the VH₂/GaSb (110) interface was studied in ML-r2SCAN, where its γ_int equals 1.14 J/m².

Within ML-r2SCAN, Ni₂NbB₄ (space group Immm) is found to have a plasma energy of 4.18 eV.